According to ML-r2SCAN meta-GGA, MgCoFeCu in F-43m has a formation energy from the elements of 0.16 eV atom⁻¹.
At the ML-HSE06+D3 level, Sc<sub>2</sub>Zr<sub>2</sub>Mg<sub>3</sub>C<sub>4</sub>N<sub>12</sub> in P-1, no. 2 shows an estimated energy gap of 3.19 eV.
According to an ML model of a dielectric-dependent hybrid + SOC, LaAl0.5In0.5O3/Ba0.5Sr0.5Hf0.25Ti0.75O3 on BaTiO3(001) (remark: this method failed a lab check) has a ΔE<sub>v</sub> (LaAl<sub>0.5</sub>In<sub>0.5</sub>O<sub>3</sub> relative to Ba<sub>0.5</sub>Sr<sub>0.5</sub>Hf<sub>0.25</sub>Ti<sub>0.75</sub>O<sub>3</sub>) of -0.19 eV.
At the ML-r²SCAN+rVV10 with HSE06 band edges level, a Pm-3m YMg(110)/P4/nmm Bi<sub>2</sub>OS<sub>2</sub>(001) stack (remark: this method failed a lab check) shows a φ<sub>Bn</sub> of -0.44 eV.